Approximate values: calculated results with some random noise added.

[approximate HSE06 with spin–orbit coupling] The conduction band lineup (second layer measured from the first layer) for the interface of Al0.625Ga0.375P with Al0.5Ga0.5P (substrate: GaP(110)) is about -0.07 eV.
System: ScAlO3(100) (Pnma) contacted by W(110) (Pm-3n) (remark: this method failed a lab check: a barrier's change between two metals on one substrate); functional: approximate r2SCAN+rVV10 with HSE06 band edges; ΦBn: about 2.27 eV.
For the HfNi2Si2/AlSb(001) interface (remark: this method failed its lab check), the ΦBp at the approximate r2SCAN with HSE06 band edges level of theory is about 0.5 eV.
The approximate r2SCAN (VASP, relaxed) data give the dopant segregation energy referenced to the bulk for a substitutional indium impurity at the amorphous-Ti0.50Si0.50-on-Si contact (sample 7, atomic plane 1, Si site 3, first shell of 4 Ti and 2 Si) as -1.45 eV.
For lithium interstitial migration in Si2N2O (Cmc21, No. 36, orthorhombic, 1+ charge state), we find the approximate HSE06 migration energy along [0 0 1] to be about 0.07 eV.
Note on a Nb(110)/corundum-type Al2O3(11−20) stack: ΦBn with approximate r2SCAN+rVV10 with HSE06 band edges is about 2.7 eV.
The binding energy Eb (neutral defects, positive if bound) obtained with approximate HSE06 for germanium on a lattice site complexed with an interstitial lithium atom in diamond cubic Si is about -0.2 eV.
If approximate r2SCAN is used for vacancy-mediated aluminum diffusion on the platinum sublattice in Pt (Fm-3m, No. 225, fcc), the resulting diffusion activation energy Q is 2.0 eV.
Density functional theory with approximate HSE06 puts the donor ionization energy (1+/0) for magnesium on the gallium site complexed with nitrogen on the oxygen site in β-Ga2O3 (remark: Mg_Ga–N_O(+1) is lower with its parts further apart; Mg_Ga–N_O(+1) has rearranged away from the named sites; the host may rearrange around Mg_Ga–N_O(+1)) at 2.2 eV.
For silicon contacted by amorphous Ti0.50Si0.50 (sample 11) with Sn in place of Si at site 1 of plane 3 (4 neighboring Si atoms), approximate r2SCAN (VASP, relaxed) gives the dopant segregation energy referenced to the bulk as 0.0 eV.
Evaluating the change in the band discontinuities (Si0.75Ge0.25 minus silicon) for an interfacial N_Ge or N_Si defect in the Si0.75Ge0.25/Si(110) heterostructure (1.19×10¹⁴ per cm²) (remark: another sort of site lies lower; the alloy is an ordered stand-in) with approximate r2SCAN gives 0.0 eV.
We report the approximate HSE06 (0/1-) charge transition level below the CBM for zinc on the copper site complexed with the oxygen vacancy in cuprite (Cu2O) as 0.7 eV.
Going by approximate r2SCAN, the activation barrier for migration along the (0 1 0) plane (upper bound) for iron interstitial migration in HfO2 (Pca21, No. 29, polar orthorhombic, 3+ charge state, unpaired electrons: 1) (remark: If the spin changes on the way, to 5 unpaired electrons, the barrier in r2SCAN could be as low as 2.20 eV; If the spin changes on the way, to 5 unpaired electrons, the barrier in HSE06 could be as low as 2.04 eV; If the spin changes on the way, to 3 unpaired electrons, the barrier in r2SCAN in the smaller cell could be as low as 2.30 eV) should be 3.9 eV.
Evaluating the E(solute at interface) − E(solute in bulk Si0.25Ge0.75) for Zn in place of Ge or Si at the interface of Ge on Si0.25Ge0.75(001) (1.59×10¹⁴ per cm²) (remark: the alloy is an ordered stand-in) with approximate HSE06 gives about -0.1 eV.
Going by approximate r2SCAN, the lowest energy found relative to the nearest-neighbour configuration for defects 3.23 Å apart in charge state +2 for S on O's site next to Si on Zn's site in wurtzite ZnO (P63mc) should be -0.4 eV.
For reference, the approximate HSE06 migration energy along [0 0 1] for arsenic interstitial migration in ZrHfO4 (Pc, No. 7, ordered ferroelectric, 1- charge state) is 0.6 eV.
